Machine-learning estimates, not calculations

Task: estimate the ML-estimated HSE06 result for the 1NN complex of the C_O substitutional defect with one Mn atom in place of a host Hf atom in polar orthorhombic HfO2 (remark: shallow levels aren't counted).
Answer: thermodynamic charge transition level (+4/+3) from the valence band 2.47 eV

Q: What does surrogate HSE give for S substituting for As neighboring vanadium at an interstitial site in zincblende GaAs (F-43m, cubic)?
A: The binding energy (positive if they attract) (S_As(+1) + vanadium_i(+1) → S_As–vanadium_i(+2)) is -0.21 eV.

Task: estimate the estimated HSE06 result for a Cr atom at an interstitial site next to interstitial O in β-Ga2O3.
Answer: pair binding energy for a Fermi level at the conduction band's bottom 1.15 eV

Q: What does ML-estimated HSE06 give for Cd on Al's site next to a vacancy of N in wurtzite AlN (P63mc)?
A: The binding energy for E_F pinned at the conduction band's bottom is 0.64 eV.

Task: estimate the ML-HSE06 result for Ba on W's site next to Cl on S's site in 2H-WS2 (P63/mmc).
Answer: energy released by the reaction Ba_W(-2) + Cl_S(+1) → Ba_W–Cl_S(-1) 1.6 eV

Q: What does ML-HSE06 give for a complex of C at a site normally held by P and the Y-on-Ga substitution at nearest-neighbour separation in zinc-blende GaP?
A: The fixed-charge binding energy for C_P(-1) + Y_Ga(0) → C_P–Y_Ga(-1) is 0.2 eV.

Q: What does ML-predicted r2SCAN give for Cu(i), q = -1 in SiC (P63mc) (4H)?
A: The long-range migration barrier is 1.48 eV.

Q: What does ML-predicted HSE06 give for Lu on Ga's site next to Ti on Ga's site in wurtzite GaN?
A: The binding energy (positive if they attract) (between neutral defects) is 0.14 eV.

Q: What does surrogate HSE06 give for interstitial Cu next to interstitial Li in silicon?
A: The neutral complex dissociation energy is 0.41 eV.

Task: estimate the ML-predicted r2SCAN result for Al on interstitial sites in charge state -1 in SiO2 (P3221) (α-quartz).
Answer: activation energy for migration 1.48 eV

Q: What does surrogate HSE06 give for a complex of C on the S site and In replacing a Zn atom in zinc-blende ZnS (F-43m)?
A: The binding energy in the neutral charge state is 3.04 eV.

Task: estimate the ML-estimated r2SCAN result for Cr_C with a neighbouring V_C in TiC (Fm-3m) (rock-salt).
Answer: rate-limiting migration barrier 4.59 eV

Task: estimate the ML-r2SCAN result for Be_Sc + V_Sc complex, q = -4 in bixbyite Sc2O3.
Answer: migration barrier 1.95 eV

Task: estimate the surrogate HSE06 result for a complex of Lu at an In site and Re on the Ga site in crystalline InGaZnO4, with Ga and Zn ordered in rows.
Answer: binding energy (attraction positive) for Lu_In(0) + Re_Ga(+2) → Lu_In–Re_Ga(+2) 0.11 eV

Task: estimate the ML-r2SCAN result for the interstitial Cr atom [+3] in rutile GeO2.
Answer: migration enthalpy 1.73 eV

Q: What does ML-estimated r2SCAN give for the Y_B-V_B pair in the -3 charge state in BN (F-43m) (zinc-blende)?
A: The migration enthalpy is 3.62 eV.

Q: What does ML-estimated HSE06 give for the Mo_Ti-Ni_i pair in anatase TiO2?
A: The energy released by the reaction Mo_Ti(+1) + Ni_i(0) → Mo_Ti–Ni_i(+1) is 0.17 eV.

Task: estimate the surrogate HSE06 result for the N_O substitutional defect as a nearest neighbour of the C_Zn substitutional defect in wurtzite ZnO (P63mc).
Answer: binding energy at E_F = the conduction band's bottom 2.06 eV

Task: estimate the ML-estimated r2SCAN result for interstitial Fe, q = 0 in ZnSe (F-43m) (zinc-blende).
Answer: migration barrier 0.56 eV

Q: What does estimated HSE06 give for the nearest-neighbour configuration of a single O interstitial and a single Cd atom replacing Ca in fluorite CaF2?
A: The binding energy for E_F pinned at mid-gap is 0.29 eV.

Task: estimate the estimated HSE06 result for the Li_Y-V_Y complex in cubic Y2O3 (Ia-3).
Answer: association energy for Li_Y(-2) + v_Y(-2) → Li_Y–v_Y(-4) -0.25 eV

Task: estimate the surrogate HSE06 result for substitutional carbon on the lanthanum sublattice paired with a Mo_La substitution in A-type La2O3 (remark: shallow levels aren't counted).
Answer: +3/+2 thermodynamic level (from VBM) 2.4 eV

Q: What does ML-r2SCAN give for W_i [+2] in AlAs (F-43m) (zinc-blende)?
A: The energy barrier for diffusion (excluding formation) is 1.45 eV.

Task: estimate the ML-HSE06 result for chlorine in place of one oxygen atom paired with iodine replacing an oxygen atom in orthorhombic Si2N2O (remark: shallow levels aren't counted).
Answer: location of ε(+2/0) above the valence band edge 3.9 eV

Task: estimate the ML-estimated HSE06 result for carbon replacing an oxygen atom paired with a silicon atom occupying a beryllium site in wurtzite BeO (P63mc) (remark: shallow levels aren't counted).
Answer: thermodynamic charge transition level (-2/-4) from the valence band 9.4 eV

Q: What does ML-HSE06 give for Na on the Zn sublattice immediately neighbouring F occupying one Te site in cubic ZnTe?
A: The Fermi-level-dependent binding energy at the valence band's top is 1.25 eV.

Q: What does estimated HSE06 give for a Cu interstitial paired with a H atom at an interstitial site in 2H-WSe2 (P63/mmc)?
A: The binding energy (attraction positive) for Cu_i(+1) + H_i(+1) → Cu_i–H_i(+2) is -0.32 eV.

Task: estimate the surrogate HSE06 result for the P_Hf substitutional defect next to Ta substituting for Hf in Hf0.5Zr0.5O2 in hafnia's polar orthorhombic form, with Hf and Zr in alternate (001) planes.
Answer: complex binding energy for total charge -1 0.26 eV

Q: What does ML-estimated r2SCAN give for substitutional C on the O sublattice diffusing with a O vacancy in charge state +2 in garnet Y3Al5O12?
A: The activation energy for migration is 1.65 eV.

Q: What does surrogate r2SCAN give for In hopping via vacancies in Rh (Fm-3m) (fcc, on Rh's site, paired with a vacancy of Rh)?
A: The energy barrier for diffusion (excluding formation) is 2.05 eV.

Q: What does ML-estimated HSE06 give for the first-neighbour pair formed by substitutional C on the O site and the C-on-Ti substitution in tetragonal SrTiO3 (I4/mcm)?
A: The neutral complex dissociation energy is 1.96 eV.

Task: estimate the ML-predicted HSE06 result for the nearest-neighbour pair of the Hf_In substitutional defect and a vacancy left by a missing In atom in bixbyite In2O3 (Ia-3).
Answer: binding energy (positive if they attract) (Fermi level at the conduction band's bottom) 1.51 eV